Machine-learning estimates for possibly hypothetical materials (not simulated directly)

Ba3Mo2As4 (space group Cm) was studied in ML-r2SCAN, where its cohesive energy of the solid equals 4.1 eV/atom.
ScTaO4 (space group P2/c) was studied in ML-r2SCAN, where its T_Debye equals 496 K.